These calculated values have been blurred a little, so none is exact

Task: estimate the approximate HSE06 result for Cl replacing an O atom next to Ga at a Zr site in monoclinic ZrO2 (remark: the host may rearrange around Cl_O–Ga_Zr(+4); the host may rearrange around Cl_O(+3); the host may rearrange around Ga_Zr(+1)).
Answer: complex binding energy for total charge +4 2.44 eV

Task: estimate the approximate HSE06 result for Ga on interstitial sites, q = +1 in Al2O3 (R-3c) (corundum).
Answer: hopping barrier for long-range diffusion (in all three dimensions) 2.01 eV

Q: What does approximate HSE06 give for the S_O-Si_Hf pair in monoclinic HfO2 (P21/c) (remark: S_O–Si_Hf(+4) has rearranged away from the named sites; a level of S_O–Si_Hf may be missing)?
A: The binding energy (attraction positive) for S_O(+4) + Si_Hf(0) → S_O–Si_Hf(+4) is 3.65 eV.